Rough figures, taken from calculations and perturbed at random

With approximate HSE06, we obtain for the 1NN complex of Hf substituting for Al with a vacancy on the Al sublattice in theta-Al2O3 [C2/m] a ε(0/-1) above the valence band maximum of 0.87 eV.

Calculations on the 1NN complex of the F-on-O substitution with the Y_Zr substitutional defect in monoclinic ZrO2 with approximate HSE06 yield a transition level above valence band (+1/0) of -0.15 eV.